Estimates, from a fitted model

# ML-estimated highest zone-centre phonon frequency [cm⁻¹]; ML-estimated Young modulus [gigapascals]; ML-estimated thermal conductivity λ [W/(m K)]; ML-estimated bulk modulus K [GPa]
La3NS3 is 432, 79, 1.66, 57
KGdO2 is 449, 121, 4.79, 80
AgRb2I is 102, 14.0, 0.84, 11.1
SrIrS₃ (space group P6₃/mmc, hexagonal) is 368, 87, 2.31, 78
LiBiPd₂N₄ is 809, 120, 10.9, 102
Rb₂NaGaF₆ is 529, 64, 2.27, 44.6
Ho₂CaCoO₅ is 720, 176, 2.10, 145
CaFe₆ is 329, 141, 21.6, 102
BiCuO₃ (space group Pm3̄m, cubic) is 578, 106, 2.94, 79
Gd₂MnPbO₆ is 669, 146, 1.39, 136
Br₃N is 793, 13.0, 1.33, 8.0
Lu₂OTe₂ is 417, 73, 1.67, 60
Al₁.₈₈In₀.₁₂S₄Zn is 449, 111, 3.12, 90
CrH0.6Na2.4O8P2 (space group C2/c) is 1626, 82, 1.97, 63
RbNiN₂ is 1171, 52, 6.9, 40.1
Rb₃As₂I₉ is 195, 16.4, 0.336, 12.6
Mn₇As₂Se₂O₂₀ is 944, 91, 2.82, 82
TePd₂O₆ is 699, 162, 13.2, 167
Li₂SeS₃ is 441, 42.4, 1.65, 28.6
CaNaTeF is 283, 55, 2.15, 40.9
Ba₂SrRuO₆ is 762, 102, 1.59, 110
TiPt₂ is 210, 240, 22.8, 218
Re2O7Sm2 is 734, 211, 3.07, 179
EuAlSn is 283, 74, 4.09, 42.6
Li4Nd3C4 is 900, 90, 7.8, 72
SrHo2PdO5 is 695, 182, 2.21, 148
Hg₀.₈H₀.₂F is 983, 28.8, 0.85, 35.3
KSNO is 1474, 21.7, 1.38, 17.1
Ca(RbO)2 is 366, 47.9, 1.87, 41.5
Y₂Br₅ is 226, 24.6, 0.82, 18.3
TiCoS is 402, 236, 7.3, 149
Li₂Mn₃BiO₈ is 662, 155, 2.10, 130